These calculated values have been blurred a little, so none is exact

{"formula": "monoclinic ordered Hf0.5Zr0.5O2", "sg": "Pc, no. 7", "case": "substitutional N impurity at the O site complexed with a substitutional Al impurity at the Hf site, ordered alloy structure", "xc": "approximate hybrid DFT (HSE06)", "remark": "the host may rearrange around Al_Hf–N_O(+6); Al_Hf–N_O(+6) may not be converged; Al_Hf–N_O(+4) has rearranged away from the named sites", "transition level (6+/4+) below E_c [eV]": 4.78}